Rough figures, taken from calculations and perturbed at random

crystal  space group  system  theory  remark  result
diamond cubic Si  -  Se–Ga complex (SeSi–GaSi)  approximate hybrid DFT (HSE06)  -  pairing energy for neutral defects (positive if bound) 1.83 eV
cubic In₂O₃  -  Zn–Mg complex (ZnIn–MgIn)  approximate hybrid DFT (HSE06)  -  pairing energy for neutral defects (positive if bound) 1.31 eV
2H-WSe₂  P6₃/mmc, No. 194  H–O complex (Hᵢ–O_Se)  approximate hybrid DFT (HSE06)  -  pairing energy for O_Se[0] + Hᵢ[+] → (O_Se–Hᵢ)[+] (positive if bound) 0.36 eV
InGaZnO4  P2/m  Li on Zn's site next to Zn on Ga's site, an ordered alloy  approximate hybrid DFT (HSE06)  -  pairing energy for Li_Zn[-] + Zn_Ga[0] → (Li_Zn–Zn_Ga)[-] (positive if bound) -0.15 eV
alpha-Ge  -  Sn–Si complex (SnGe–SiGe)  approximate hybrid DFT (HSE06)  -  pairing energy for Si_Ge[0] + Sn_Ge[0] → (Si_Ge–Sn_Ge)[0] (positive if bound) -0.21 eV
ordered Hf₀.₅Zr₀.₅O₂  Pc, No. 7  H–La complex (Hᵢ–La_Hf), ordered alloy  approximate hybrid DFT (HSE06)  -  pairing energy for La_Hf[0] + Hᵢ[+] → (La_Hf–Hᵢ)[+] (positive if bound) -0.38 eV
4H-SiC  P63mc  Ge on Si's site next to Ti on Si's site  approximate hybrid DFT (HSE06)  -  pairing energy for Ge_Si[0] + Ti_Si[-] → (Ge_Si–Ti_Si)[-] (positive if bound) -0.01 eV
alpha-Al₂O₃  -  Zr–Zn complex (ZrAl–ZnAl)  approximate hybrid DFT (HSE06)  Zn_Al–Zr_Al(-3) has rearranged away from the named sites; some electrons of Zn_Al–Zr_Al(-3) may be the host's own  pairing energy for Zn_Al[-] + Zr_Al[-] + e⁻ → (Zn_Al–Zr_Al)[3-] (positive if bound) 0.04 eV
tetragonal SrTiO3  I4/mcm  F on O's site next to a vacancy of Sr  approximate hybrid DFT (HSE06)  sensitive to the host's soft mode; the perfect host can distort, which the reference lacks; the host may rearrange around F_O–v_Sr(+2); a lower state of F_O–v_Sr(+2) may be missing; the host may rearrange around v_Sr(0)  pairing energy for F_O[+] + V_Sr[0] + h⁺ → (F_O–V_Sr)[2+] (positive if bound) 0.35 eV
2H-MoS₂  -  vacancy–Cl complex (VMo–ClS)  approximate hybrid DFT (HSE06)  -  pairing energy for Cl_S[+] + V_Mo[2-] → (Cl_S–V_Mo)[-] (positive if bound) 2.25 eV
hafnon (HfSiO₄)  -  H–P complex (Hᵢ–P_Si)  approximate hybrid DFT (HSE06)  -  pairing energy for Fermi level at the valence band maximum (positive if bound) -0.49 eV
beta-Ga₂O₃  C2/m, No. 12  vacancy–N complex (VGa–NO)  approximate hybrid DFT (HSE06)  N_O–v_Ga can rearrange into a lower defect; v_Ga can rearrange into a lower defect  pairing energy for N_O[0] + V_Ga[3-] → (N_O–V_Ga)[3-] (positive if bound) -0.15 eV
Si₂N₂O  Cmc2₁, No. 36  P–B complex (PSi–BSi)  approximate hybrid DFT (HSE06)  -  pairing energy for neutral defects (positive if bound) 5.4 eV
α-SnO  P4/nmm, No. 129  Ga–Ga complex (GaSn–GaSn)  approximate hybrid DFT (HSE06)  -  pairing energy for Ga_Sn[0] + Ga_Sn[0] → (Ga_Sn–Ga_Sn)[0] (positive if bound) 0.2 eV
ZrSiO₄  I4₁/amd, No. 141  Y–Al complex (YZr–AlSi)  approximate hybrid DFT (HSE06)  -  pairing energy for Al_Si[0] + Y_Zr[0] → (Al_Si–Y_Zr)[0] (positive if bound) 0.11 eV
monoclinic HfO₂  P2₁/c, No. 14  Sc–Lu complex (ScHf–LuHf)  approximate hybrid DFT (HSE06)  the host may rearrange around Lu_Hf–Sc_Hf(+2); the host may rearrange around Sc_Hf(+1)  pairing energy for Lu_Hf[+] + Sc_Hf[+] → (Lu_Hf–Sc_Hf)[2+] (positive if bound) 1.18 eV
zinc-blende Si₀.₅Ge₀.₅  -  O–H complex (Oᵢ–Hᵢ), ordered alloy  approximate hybrid DFT (HSE06)  -  pairing energy for Hᵢ[+] + Oᵢ[0] → (Hᵢ–Oᵢ)[+] (positive if bound) 0.33 eV
zinc-blende ZnS  F-43m, No. 216  vacancy–Na complex (VS–NaZn)  approximate hybrid DFT (HSE06)  -  pairing energy for Fermi level in the middle of the gap (positive if bound) 1.33 eV
wurtzite GaN  P63mc  Fe on Ga's site next to Mg on Ga's site  approximate hybrid DFT (HSE06)  -  pairing energy for neutral defects (positive if bound) 0.83 eV
CuAu-type In₀.₅Ga₀.₅As  -  vacancy–S complex (VGa–SAs), ordered alloy  approximate hybrid DFT (HSE06)  S_As–v_Ga(0) may not be converged; v_Ga can rearrange into a lower defect  pairing energy for neutral defects (positive if bound) 1.26 eV
beta-Si₃N₄  -  Ge–C complex (GeSi–CN)  approximate hybrid DFT (HSE06)  -  pairing energy for C_N[0] + Ge_Si[0] → (C_N–Ge_Si)[0] (positive if bound) 0.21 eV
2H-AlN  -  Ti–Sc complex (TiAl–ScAl)  approximate hybrid DFT (HSE06)  -  pairing energy for Sc_Al[0] + Ti_Al[+] → (Sc_Al–Ti_Al)[+] (positive if bound) -0.07 eV
wurtzite ZnO  P6₃mc, No. 186  S–S complex (SO–SO)  approximate hybrid DFT (HSE06)  the host may rearrange around S_O(+2)  pairing energy for S_O[0] + S_O[2+] → (S_O–S_O)[2+] (positive if bound) 1.27 eV
BN  F-43m, No. 216  Mg–Mg complex (MgB–MgB)  approximate hybrid DFT (HSE06)  -  pairing energy for Fermi level at the valence band maximum (positive if bound) 0.19 eV